props['Sb2Ru3']['ML-estimated Debye temperature'] = '280 kelvin'